| crystal | method | remark | work of separation [J m⁻²] |
|---|---|---|---|
| two-layer Mo6PtSe6 | ML-r²SCAN+rVV10 | this method failed a lab check | 0.357 |
| two-layer Hf3Cl8 | ML-r²SCAN+rVV10 | this method failed a lab check | 0.224 |
| stack of two Nb monolayers | ML-r²SCAN+rVV10 | this method failed a lab check | 0.402 |
| two-layer CoBr3 | ML-r²SCAN+rVV10 | this method failed a lab check | 0.224 |
| two-layer YAgP2Se6 | ML-r²SCAN+rVV10 | this method failed a lab check | 0.249 |
| bilayer NaOAg | ML-r²SCAN+rVV10 | this method failed a lab check | 0.355 |
| two-layer MnCl2 | ML-r²SCAN+rVV10 | this method failed a lab check | 0.188 |
| two-layer Nb2AgF12 | ML-r²SCAN+rVV10 | this method failed a lab check | 0.255 |
| bilayer NaTaBr6 | ML-r²SCAN+rVV10 | this method failed a lab check | 0.223 |
| two-layer BiBr3 | ML-r²SCAN+rVV10 | this method failed a lab check | 0.179 |
| two-layer TaTe2Cl2 | ML-r²SCAN+rVV10 | this method failed a lab check | 0.250 |
| two-layer Sr3Cu2O4Br2 | ML-r²SCAN+rVV10 | this method failed a lab check | 0.317 |
| two-layer SiTe2 | ML-r²SCAN+rVV10 | this method failed a lab check | 0.296 |
| two-layer V3WTe8 | ML-r²SCAN+rVV10 | this method failed a lab check | 0.350 |
| two-layer TlBr | ML-r²SCAN+rVV10 | this method failed a lab check | 0.287 |
| two-layer Ni2BiHf2 | ML-r²SCAN+rVV10 | this method failed a lab check | 0.407 |